Compound & Theory & Shortest distance across the interface [Å] \\
\hline
Immm LiC(101) with a P4/mmm CuAu(101) overlayer, coincidence cell 3 & ML-r2SCAN+rVV10 & 2.0 \\
P4/nmm CuMnAs(001) with a Pm$\bar{3}$m MgPd(110) overlayer & ML-r2SCAN+rVV10 & 2.5 \\
P6$_3$/mmc WSe$_2$(0001) with a Fddd RuGa$_2$(001) overlayer & ML-r2SCAN+rVV10 & 2.7 \\
F-43m BeS(110) on Pm-3m Cu3Au(111) & ML-r2SCAN+rVV10 & 2.2 \\
Fm-3m LiCl(100) on Ia-3 Dy2O3(110) & ML-r2SCAN+rVV10 & 1.8 \\
Pm$\bar{3}$m TbMg(110) with a Fm$\bar{3}$m GdSb(100) overlayer, coincidence cell 2 & ML-r2SCAN+rVV10 & 3.0 \\
P$\bar{3}$m1 SnS$_2$(0001) with a Pnma BiCuS$_2$(001) overlayer & ML-r2SCAN+rVV10 & 2.5 \\
Fm$\bar{3}$m SrF$_2$(111) with a P3$_1$21 GeO$_2$(10$\bar{1}$0) overlayer & ML-r2SCAN+rVV10 & 1.8 \\
Pnma YInO$_3$(001) with a P2$_1$/m ZrTe$_3$(001) overlayer & ML-r2SCAN+rVV10 & 3.1 \\
P21/c ZnAs2(100) on P-3m1 Nd2O2S(0001), fit 2 & ML-r2SCAN+rVV10 & 2.0 \\
Pm$\bar{3}$m CoAl(110) with a P6$_3$mc CdS(10$\bar{1}$0) overlayer & ML-r2SCAN+rVV10 & 2.2 \\
Fd$\bar{3}$m LuRh$_2$(111) with an I4/mmm Pt$_2$Si(101) overlayer, coincidence cell 2 & ML-r2SCAN+rVV10 & 2.5 \\